Estimates, from a fitted model

Typical ML-estimated shear modulus of KBaF3: 16.1 GPa

Typical ML-estimated shear modulus of iron monocarbide: 121 GPa

Typical ML-estimated C44 of Mn0.8Co0.2: 120 GPa

Typical ML-estimated band gap energy of Sn0.1Ca0.9S: 2.79 eV

Typical ML-estimated hardness of EuHoCuS3: 2.36 GPa

Typical ML-estimated lattice constant c of Si2O2CN2 (No. 164): 7.6 Å

Typical ML-estimated optical dielectric constant of Sn2Nd2Te4S (No. 166): 13.5

Typical ML-estimated modulus of elasticity of PrOs2.3Si0.7C: 243 GPa